Approximate values from a learned model for known or invented materials (not first-principles results)

ML-r2SCAN+rVV10 gives Rb$_2$MoSe$_4$ (space group Pnma) an elastic tensor component C$_{12}$ of 11 GPa.
ML-r2SCAN predicts that PtB$_4$O$_7$ (space group Pmn2$_1$) has an elastic tensor component C$_{12}$ of 102 GPa.
ML-r2SCAN gives Lu$_4$Ca$_7$Ge$_6$ (space group Im$\bar{3}$m) an elastic tensor component C$_{12}$ of 24 GPa.
ML-r2SCAN predicts that Sc$_9$Ni$_5$Bi$_8$ (space group Immm) has an elastic tensor component C$_{12}$ of 53 GPa.
ML-r2SCAN gives Hf$_6$Ti$_9$Fe$_{20}$Mo$_5$ (space group P4/mmm) an elastic tensor component C$_{12}$ of 93 GPa.
ML-r2SCAN predicts that Zr2Mn3Al9 (space group Cmcm) has an elastic tensor component C$_{12}$ of 51 GPa.
ML-r2SCAN predicts that Ba4PdZn3 (space group Pmm2) has an elastic tensor component C$_{12}$ of 17 GPa.
ML-r2SCAN gives La$_2$Au$_3$Al (space group Pmm2) an elastic tensor component C$_{12}$ of 63 GPa.
ML-r2SCAN gives K4Ta2Si8O23 (space group P-1) an elastic tensor component C$_{12}$ of 24 GPa.
ML-r2SCAN gives SrCa3Mg2Cu8Ge6 (space group P-4m2) an elastic tensor component C$_{12}$ of 33 GPa.
ML-r2SCAN+rVV10 gives CsSn$_2$Se$_4$ (space group R3) an elastic tensor component C$_{12}$ of 13 GPa.
ML-r2SCAN predicts that Dy21Mn8Sn7C12 (space group Fm-3m) has an elastic tensor component C$_{12}$ of 40 GPa.
ML-r2SCAN+rVV10 predicts that Ag$_2$MgAlTe$_4$ (space group I$\bar{4}$2m) has an elastic tensor component C$_{12}$ of 43 GPa.
ML-r2SCAN gives SrNd2Ti3O10 (space group Cmcm) an elastic tensor component C$_{12}$ of 92 GPa.
ML-r2SCAN gives Mg$_2$NiZn$_3$ (space group P4/mmm) an elastic tensor component C$_{12}$ of 64 GPa.
ML-r2SCAN gives Hf$_5$TlPbB$_8$ (space group R3m) an elastic tensor component C$_{12}$ of 73 GPa.
ML-r2SCAN gives Ca$_2$NiCu$_3$P$_4$ (space group P$\bar{4}$m2) an elastic tensor component C$_{12}$ of 72 GPa.
ML-r2SCAN predicts that SrAs5 (space group P21/m) has an elastic tensor component C$_{12}$ of 26 GPa.
ML-r2SCAN predicts that Sc4CTe2Se (space group P2/m) has an elastic tensor component C$_{12}$ of 46 GPa.
ML-r2SCAN predicts that BaRhIrP2 (space group I-4m2) has an elastic tensor component C$_{12}$ of 90 GPa.
ML-r2SCAN gives Y3Sc2Mg (space group P4/mmm) an elastic tensor component C$_{12}$ of 21 GPa.
ML-r2SCAN+rVV10 gives Ce$_{16}$H$_{14}$NiCl$_4$O$_2$S$_2$ (space group P$\bar{1}$) an elastic tensor component C$_{12}$ of 31 GPa.
ML-r2SCAN predicts that Sr$_2$YGe$_2$ (space group C2/m) has an elastic tensor component C$_{12}$ of 26 GPa.
ML-r2SCAN predicts that MgCrGa$_7$Ni$_4$Ir$_3$ (space group Cmmm) has an elastic tensor component C$_{12}$ of 113 GPa.